Within ML-r²SCAN+rVV10, CBi2 (P-3m1) is found to have an E of 41.7 GPa.
Within ML-r2SCAN, VTaGe2 (Immm) is found to have an elastic tensor component C66 of 118.9 GPa.
Within ML-r2SCAN, Al2TiY (Amm2) is found to have a product of resistivity and mean free path of 22.0 ×10⁻¹⁶ Ω m².
InGaSeS2 (Cmc21) was studied in ML-r²SCAN+rVV10, where its hole DOS mass m_dh equals 2.30 m_e.